Predictions of a model fitted to DFT for real and hypothetical materials (not simulated directly)

Q: What does ML-r2SCAN+rVV10 with HSE06 band edges give for Pm-3m FeCo(110) on Fd-3m CoAl2O4(110) (remark: this method failed a lab check)?
A: The electron injection barrier is 2.84 eV.

Task: estimate the ML-r2SCAN+rVV10 with HSE06 band edges result for Ni3Si(100) on top of InS(010) (remark: this method failed a lab check).
Answer: electron injection barrier 0.78 eV

Task: estimate the ML-r2SCAN+rVV10 with HSE06 band edges result for NbIr3(110) on top of MgAl2Se4(0001) (remark: this method failed a lab check).
Answer: electron injection barrier 0.31 eV

Q: What does ML-r2SCAN+rVV10 with HSE06 band edges give for SrNb4O6(001) on top of Ag2SO4(001) (remark: this method failed a lab check)?
A: The electron injection barrier is 0.74 eV.

Task: estimate the ML-r2SCAN+rVV10 with HSE06 band edges result for P63/mmc Co(0001) on Pnma CaZrO3(010), fit 2 (remark: this method failed a lab check).
Answer: electron injection barrier 2.18 eV

Task: estimate the ML-r2SCAN+rVV10 with HSE06 band edges result for BaNbO3(100) on top of Ga2AsP(100) [zincblende (110)] (remark: this method failed a lab check).
Answer: electron injection barrier 0.97 eV

Q: What does ML-r2SCAN+rVV10 with HSE06 band edges give for SrPd2(110) on top of AlGaAs2(112) [zincblende (110)] (remark: this method failed a lab check)?
A: The electron injection barrier is 1.06 eV.

Task: estimate the ML-r2SCAN+rVV10 with HSE06 band edges result for HfRu(110) on top of ScAl3C3(0001) (remark: this method failed a lab check).
Answer: electron injection barrier 0.69 eV

Q: What does ML-r2SCAN+rVV10 with HSE06 band edges give for NbRu(111) on top of Ba2PdF6(100) (remark: this method failed a lab check)?
A: The electron injection barrier is 1.15 eV.

Task: estimate the ML-r2SCAN+rVV10 with HSE06 band edges result for SiTe2(01-11) on top of Mg4Ta2O9(0001), coincidence cell 2 (remark: this method failed a lab check).
Answer: electron injection barrier 4.48 eV

Q: What does ML-r2SCAN+rVV10 with HSE06 band edges give for β-W(100) on top of KCl(100) (remark: this method failed a lab check)?
A: The electron injection barrier is 1.99 eV.

Task: estimate the ML-r2SCAN+rVV10 with HSE06 band edges result for Zn(0001) on top of MgTiO3(0001) (remark: this method failed a lab check).
Answer: electron injection barrier 1.47 eV

Task: estimate the ML-r2SCAN+rVV10 with HSE06 band edges result for Pm-3m LaPd3(100) on P42/mnm TiO2(101) (remark: this method failed a lab check).
Answer: electron injection barrier 0.52 eV

Task: estimate the ML-r2SCAN+rVV10 with HSE06 band edges result for VTc(110) on top of La2O2S(01-11) (remark: this method failed a lab check).
Answer: electron injection barrier 0.95 eV

Task: estimate the ML-r2SCAN+rVV10 with HSE06 band edges result for Fm-3m Ag(110) on Pa-3 PtP2(110) (remark: this method failed a lab check).
Answer: electron injection barrier 1.09 eV

Q: What does ML-r2SCAN+rVV10 with HSE06 band edges give for Fm-3m Ca(100) on I4/mmm Ca2ZnN2(001) (remark: this method failed a lab check)?
A: The electron injection barrier is 0.31 eV.

Task: estimate the ML-r2SCAN+rVV10 with HSE06 band edges result for DyH2(111) on top of Bi2Te2S(0001) (remark: this method failed a lab check; 4f levels left out).
Answer: electron injection barrier -0.91 eV

Task: estimate the ML-r2SCAN+rVV10 with HSE06 band edges result for TmMg(100) on top of YF3(010) (remark: this method failed a lab check; 4f levels left out).
Answer: electron injection barrier 2.26 eV

Q: What does ML-r2SCAN+rVV10 with HSE06 band edges give for NdZn(110) on top of Mg3Sb2(10-11) (remark: this method failed a lab check; 4f levels left out)?
A: The electron injection barrier is -0.05 eV.

Q: What does ML-r2SCAN+rVV10 with HSE06 band edges give for NiSi(001) on top of tetragonal HfO2(101) (remark: this method failed a lab check)?
A: The electron injection barrier is 1.99 eV.

Q: What does ML-r2SCAN+rVV10 with HSE06 band edges give for I4/mmm La2BiO2(101) on Fm-3m SrS(100) (remark: this method failed a lab check)?
A: The electron injection barrier is 0.85 eV.

Task: estimate the ML-r2SCAN+rVV10 with HSE06 band edges result for IrO2(100) on top of RuP2(101) (remark: this method failed a lab check).
Answer: electron injection barrier 0.55 eV

Task: estimate the ML-r2SCAN+rVV10 with HSE06 band edges result for WN(0001) on top of rhombohedral InSe(0001) (remark: this method failed a lab check).
Answer: electron injection barrier 0.53 eV

Q: What does ML-r2SCAN+rVV10 with HSE06 band edges give for Co2MnSi(110) on top of YOF(0001) (remark: this method failed a lab check)?
A: The electron injection barrier is 3.03 eV.